Approximate values from a learned model (not calculations):

Crystal	Functional	Remark	Separation work [J/m2]
Pb2O3(100) on Li3NbO4(110)	ML-r²SCAN+rVV10	this method failed a lab check	0.66
AuSn4(010) on GdGaO3(100)	ML-r²SCAN+rVV10	this method failed a lab check	0.70
TbMg(110) on MgNb2O6(010)	ML-r²SCAN+rVV10	this method failed a lab check	2.34
LaSeF(10-10) on CaO(100)	ML-r²SCAN+rVV10	this method failed a lab check	0.51
CuAl(001) on TlCl(100)	ML-r²SCAN+rVV10	this method failed a lab check	0.60
P42/mnm CoGa3(100) on P42/nmc ZrO2(001)	ML-r²SCAN+rVV10	this method failed a lab check	1.04
LaCuOS(102) on KSmS2(10-14)	ML-r²SCAN+rVV10	this method failed a lab check	0.99
NiSb2(110) on trigonal SiO2(10-11), coincidence cell 2	ML-r²SCAN+rVV10	this method failed a lab check	1.39
hexagonal NbN(10-10) on GdGaO3(110)	ML-r²SCAN+rVV10	this method failed a lab check	1.28
PbI2(0001) [4H polytype] on CaSc2O4(001)	ML-r²SCAN+rVV10	this method failed a lab check	0.32
NiAs(10-10) on Bi2GeTe4(0001)	ML-r²SCAN+rVV10	this method failed a lab check	0.37
ZnGa2O4(100) on AlTaO4(010)	ML-r²SCAN+rVV10	this method failed a lab check	1.95
P-6m2 MoP(0001) on Pmc21 ScAlN2(100) [wurtzite (11-20)]	ML-r²SCAN+rVV10	this method failed a lab check	2.96
LaRh(010) on V3S(110)	ML-r²SCAN+rVV10	this method failed a lab check	2.11
P42/mnm RuO2(110) on P41212 Ti5Si4(001)	ML-r²SCAN+rVV10	this method failed a lab check	4.54
P63/mmc C(0001) on Fm-3m Li2O(111)	ML-r²SCAN+rVV10	this method failed a lab check	0.33